Machine-learning estimates, not calculations

compound & case & theory & binding energy of the pair in charge state +1 [eV] \\
\hline
SiGe, ordered as zinc blende (the real alloy is random) & complex of gold substituting for germanium and a Si_i interstitial & estimated HSE06 & 2.27 \\